Estimates, from a fitted model

# ML-estimated heat of formation [eV atom⁻¹]; ML-estimated rigidity modulus [GPa]; ML-estimated bulk modulus [GPa]; ML-estimated Young's modulus [GPa]; ML-estimated mean atomic volume [Å³ per atom]
KSm2H7 -0.55 28.2 39.4 67 13.3
K5P3H6Cl2O18 -1.7 12.4 25.9 31.3 13.5
LiFeF4 -2.8 34.3 61 85 11.1
NiInTe2 -0.32 18.2 39.3 48.3 25
Al6Cd3MoO14 -2.7 66 160 179 11.3
IrPbF6 -1.9 16.2 34.9 41.1 14.2
Mo0.98Ta0.02Se2 -0.80 33.2 45.6 81 20
RbGdF4 -4.0 24.0 53 62 16.7
BiS0.9Se0.1I -0.40 12.3 23.6 30.5 30
Tm5Rh2O12 -3.0 69 164 183 12.4
BiSe0.66S0.34I -0.37 11.9 23.5 30.0 31
HfCd3Cl10 -1.6 9.4 19.3 24.7 26
Cs2NaTaBr6 -1.7 7.0 14.9 18.3 34
Ba2PtO4 -2.1 41.6 105 109 16.4
CCaO2 -2.3 23.9 62 62 13.6
Mo3H2 0.00 100 255 261 10.0
TeSe2 -0.03 14.0 19.2 36.8 28
scandium(II) fluoride -3.7 40.6 87 106 12.6
La4In3 -0.55 20.6 47.7 55 32
CoSeClO2 -1.0 20.7 37.8 53 16.3
Co3Ni2O6 -1.3 62 199 165 9.6
SrFeH4 -0.39 32.1 49.7 80 10.6
TeAs2O7 -1.3 32.2 49.2 82 13.3
Rb2SmBi2Br11 -1.4 6.4 13.1 16.5 36